amorphous Nb28.2Zn9.9O24.8N37.1; ML-DFT-r2SCAN (remark: a learned potential made the glass); dielectric constant κ (static): 29.3
amorphous Ta63La30Nb7 oxide; ML-DFT-r2SCAN (remark: a learned potential made the glass); dielectric constant κ (static): 20.1
amorphous germanium-arsenic-tellurium-selenium (16 at.% Ge, 13 at.% As, 21 at.% Te and 50 at.% Se); ML-DFT-r2SCAN (remark: a learned potential made the glass); dielectric constant κ (static): 12.0
amorphous Ge21.9Ta8.7Bi1.6O67.8; ML-DFT-r2SCAN (remark: a learned potential made the glass); dielectric constant κ (static): 9.3
amorphous hafnium-boron-nitrogen-hydrogen (25 at.% Hf, 11 at.% B, 60 at.% N and 4 at.% H, density 2.156 g/cm³); ML-DFT-r2SCAN (remark: a learned potential made the glass); dielectric constant κ (static): 16.1
amorphous In26Sn8Se66; ML-DFT-r2SCAN (remark: a learned potential made the glass); dielectric constant κ (static): 18.4
amorphous Si21La7.4Zn5.5B3O63.1; ML-DFT-r2SCAN (remark: a learned potential made the glass); dielectric constant κ (static): 8.7
amorphous Sc92Si8 oxide; ML-DFT-r2SCAN (remark: a learned potential made the glass); dielectric constant κ (static): 18.6